Surrogate-model predictions

ML-DFT (r2SCAN) predicts that MgTi3Ir (Pm-3m) has an unscreened Drude plasma energy of 2.51 eV.

ML-DFT (r2SCAN) predicts that the Y-Cu-Au compound Y6CuAu (I4/mmm) has an unscreened Drude plasma energy of 2.40 eV.

ML-DFT (r2SCAN) gives SrLaCuIn (F-43m) an unscreened Drude plasma energy of 3.93 eV.

ML-DFT (r2SCAN) gives the Mg-Zn-Pd compound MgZnPd14 (Cmmm) an unscreened Drude plasma energy of 5.09 eV.

ML-DFT (r2SCAN) predicts that K16O7 (I-43m) has an unscreened Drude plasma energy of 1.01 eV.

ML-r2SCAN+rVV10 predicts that La6SiAs2Se3 (C2/m) has an unscreened Drude plasma energy of 3.58 eV.

ML-r2SCAN+rVV10 predicts that CaZn3Sb3 (calcium zinc antimonide) (P63/m) has an unscreened Drude plasma energy of 2.57 eV.

ML-DFT (r2SCAN) predicts that Zn2V2Ta8Ge2B5 (Cc) has an unscreened Drude plasma energy of 2.71 eV.

ML-r2SCAN+rVV10 predicts that InSb2 (indium antimonide) (P21/m) has an unscreened Drude plasma energy of 2.10 eV.

ML-DFT (r2SCAN) predicts that Pt2CuZn5 (I4/mmm) has an unscreened Drude plasma energy of 7.55 eV.

ML-DFT (r2SCAN) gives the Y-Rh-Al compound YRh2Al2 (I4/mmm) an unscreened Drude plasma energy of 5.07 eV.

ML-r2SCAN+rVV10 predicts that Ti22W7Se3S42 (P4/mmm) has an unscreened Drude plasma energy of 1.98 eV.